Formula  Symmetry  Method  Remark  Result
C7H9LiF4O4S2  P-1  ML-r2SCAN+rVV10  -  conduction-band effective mass 7 m0
Nb3Ni2O10  P2_1/m  ML-r2SCAN+U  -  conduction-band effective mass 5 m0
(11-20) GdLi3As2 surface  P-3m1  ML-r2SCAN+rVV10  -  E_vac − E_VBM 4.0 eV
a-SiO2/(Ac,Nb)Ox/a-HfO2 (Ac:Nb = 75:25 in the interlayer)  -  ML-r2SCAN  a learned potential made the glass; this method failed a lab check; the HfO2 is largely crystalline  Vth shift -0.50 V
V2C(111) with a Rh(111) overlayer  -  ML-r2SCAN+rVV10  this method failed a lab check  ideal work of separation 4.6 J m⁻²
Mg(0001) (P6_3/mmc) on top of PbTiO3(210) (P4mm), coincidence cell 2  -  ML-r2SCAN+rVV10  this method failed a lab check  ideal work of separation 1.4 J m⁻²
Pb2Tc3Fr6SeBr20  I2_12_12_1  ML-r2SCAN  -  static k value 10
TiSi(001) (Pnma) on top of V(110) (Im-3m), coincidence cell 4  -  ML-r2SCAN+rVV10  this method failed a lab check  ideal work of separation 4.1 J m⁻²
amorphous Al67Y19Sb14 oxide  -  ML-r2SCAN+rVV10  a learned potential made the glass  density 4.2 g/cm3
Zn0.3125Mg0.6875S0.0625Te0.9375/InAs on InP(110)  -  ML-HSE06+SOC  this method failed a lab check  barrier height for holes going from Zn0.3125Mg0.6875S0.0625Te0.9375 to InAs -0.5 eV
NiCd4Mn4P6  F-43m  ML-r2SCAN+rVV10  -  E_f -0.3 eV per atom
Si5Hf2Au  I4/mmm  ML-r2SCAN  -  E_f -0.4 eV per atom